Rough figures, taken from calculations and perturbed at random

[approximate r2SCAN] bulk 2H-WSe2, interstitial Ag atoms carrying total charge +1: migration barrier (within the (0 0 1) plane) = 0.16 eV
[approximate r2SCAN] GaSb [F-43m], migration of interstitial Pt, zinc-blende, charge 0: migration energy (in all three dimensions) = 0.64 eV
[approximate HSE06] rutile SnO2, Ge_Sn–V_Sn complex with charge -4 (remark: r2SCAN's barrier changed by -0.31 eV from the smaller supercell to the larger, so it may not be converged in the cell's size): migration barrier (in all three dimensions) = 2.18 eV
[approximate HSE06] Al2O3 [C2/m], S_O–V_O complex [0], θ-phase (remark: At the highest saddle the closed shell isn't the lowest electronic state): energy barrier for diffusion (excluding formation) (along [0 1 0]) = 4.35 eV
[approximate r2SCAN] GeO2 [P42/mnm], Ga hopping via vacancies, rutile, on Ge's site, paired with a vacancy of Ge, charge -5 (remark: The guest and the vacancy have formal charges of one sign, so they may repel, and be kept together only by the definition): migration barrier (along [1 -1 0]) = 2.52 eV
[approximate HSE06] Sc2O3 [Ia-3], interstitial Fe diffusion, bixbyite, charge +3, unpaired electrons: 5: activation energy for migration (in all three dimensions) = 1.22 eV
[approximate r2SCAN] 3C-SiC, B on the Si site paired with a Si vacancy carrying total charge 0, unpaired electrons: 1: migration enthalpy (in all three dimensions) = 6.93 eV
[approximate r2SCAN] GaAs, mobile interstitial W in the 0 charge state, zinc-blende (remark: At the highest saddle the closed shell isn't the lowest electronic state; If the spin changes on the way, to 2 unpaired electrons, the barrier in r2SCAN in the smaller cell could be as low as 1.54 eV): migration barrier (in all three dimensions) = 2.11 eV
[approximate HSE06] AlAs [F-43m], interstitial Ga atoms in the +1 charge state, zinc-blende: migration barrier (in all three dimensions) = 1.2 eV
[approximate r2SCAN] MgO [Fm-3m], migration of interstitial Na, rock-salt, charge +1: migration barrier (in all three dimensions) = 0.31 eV
[approximate HSE06] LiTaO3 [R3c], migration of interstitial Pt, rhombohedral, charge 0: long-range migration barrier (along [2 1 1]) = 0.63 eV
[approximate r2SCAN] zircon, ZrSiO4, As_int [+3]: migration barrier (along [0 0 1]) = 1.5 eV
[approximate r2SCAN] HfO2, interstitial Au in the +3 charge state, monoclinic: migration barrier (in all three dimensions) = 4.02 eV
[approximate HSE06] garnet Y3Al5O12, vanadium interstitial migration, +2 charge state, unpaired electrons: 3: E_mig for 3D diffusion = 0.95 eV
[approximate HSE06] AlN [P63mc], Zr migration by the interstitial mechanism, wurtzite, charge +2: migration barrier (within the (0 0 1) plane) = 2 eV
[approximate r2SCAN] Y2O3 [Ia-3], interstitial Si diffusion, bixbyite, charge 0: hopping barrier for long-range diffusion (in all three dimensions) = 2.21 eV
[approximate HSE06] BeO, Br in interstitial configuration in the -1 charge state, wurtzite: activation energy for migration (in all three dimensions) = 3.15 eV
[approximate r2SCAN] HfSiO4, Ru_i carrying total charge +2, zircon-type (remark: At the highest saddle the closed shell isn't the lowest electronic state; If the spin changes on the way, to 2 unpaired electrons, the barrier in r2SCAN could be as low as 1.84 eV; If the spin changes on the way, to 2 unpaired electrons, the barrier in HSE06 could be as low as 1.96 eV): migration barrier (along [0 0 1]) = 2.17 eV
[approximate r2SCAN] InP [F-43m], F migration by the interstitial mechanism, zinc-blende, charge -1: diffusion barrier (in all three dimensions) = 0.62 eV
[approximate r2SCAN] C [Fd-3m], Cu(i)(0), diamond-cubic, unpaired electrons: 1: energy barrier for diffusion (excluding formation) (in all three dimensions) = 0.24 eV
[approximate r2SCAN] silicon, interstitial Sb atom with charge +1 (remark: In r2SCAN a form with the displaced host atom further from the guest, or the host further rearranged, lies up to 0.3 eV below the lowest compact form): migration barrier (in all three dimensions) = 0.65 eV
[approximate r2SCAN] Hf0.5Zr0.5O2 in hafnia's polar orthorhombic form, with Hf and Zr in alternate (001) planes, Ag_int carrying total charge +2, unpaired electrons: 1: activation energy for migration (along [1 0 0]) = 1.76 eV
[approximate r2SCAN] La2O3, As_int, q = -1, hexagonal (remark: The lowest form's or the saddle's largest moves, in the smaller cell and then in HSE06, add up to over 0.8 Å, so HSE06's value is less sure): activation energy for migration (within the (0 0 1) plane) = 0.49 eV